formula; space group; method; B0 [GPa]
Ga2S2Se; Imm2, No. 44; ML-r2SCAN+rVV10; 40